Neural-network predictions for real and hypothetical materials (not calculations)

[ML-r²SCAN+rVV10] PtSe2 monolayer in contact with HfSiS: work per unit area to rigidly separate the interface = 0.3 J m⁻²
[ML-r²SCAN+rVV10] Sb2Te3 monolayer in contact with Co(10-10): work per unit area to rigidly separate the interface = 2.3 J m⁻²
[ML-r²SCAN+rVV10] MoSe2 monolayer in contact with Pb(111): work per unit area to rigidly separate the interface = 0.4 J m⁻²
[ML-r²SCAN+rVV10] monolayer PdSe2 on W(111): work per unit area to rigidly separate the interface = 5.6 J m⁻²
[ML-r²SCAN+rVV10] BiOBr monolayer in contact with Ni(110): work per unit area to rigidly separate the interface = 0.8 J m⁻²
[ML-r²SCAN+rVV10] monolayer WSSe (Se side down) on Cu3Au(111): work per unit area to rigidly separate the interface = 0.6 J m⁻²
[ML-r²SCAN+rVV10] ZrS2 monolayer in contact with Hf(10-10): work per unit area to rigidly separate the interface = 3.3 J m⁻²
[ML-r²SCAN+rVV10] PbI2 monolayer in contact with ZrN(100): work per unit area to rigidly separate the interface = 1.5 J m⁻²
[ML-r²SCAN+rVV10] monolayer antimonene on Pb(111): work per unit area to rigidly separate the interface = 0.4 J m⁻²
[ML-r²SCAN+rVV10] antimonene monolayer in contact with Au(111): work per unit area to rigidly separate the interface = 0.9 J m⁻²
[ML-r²SCAN+rVV10] ZrS3 monolayer in contact with Cu(110): work per unit area to rigidly separate the interface = 2.0 J m⁻²
[ML-r²SCAN+rVV10] BiOI monolayer in contact with Hf(0001): work per unit area to rigidly separate the interface = 1.0 J m⁻²
[ML-r²SCAN+rVV10] monolayer ZrSe2 on Bi(01-12): work per unit area to rigidly separate the interface = 0.4 J m⁻²
[ML-r²SCAN+rVV10] monolayer h-BN on VS2: work per unit area to rigidly separate the interface = 0.3 J m⁻²
[ML-r²SCAN+rVV10] GeS monolayer in contact with Al(110): work per unit area to rigidly separate the interface = 1.1 J m⁻²
[ML-r²SCAN+rVV10] SnS monolayer in contact with W(111): work per unit area to rigidly separate the interface = 4.1 J m⁻²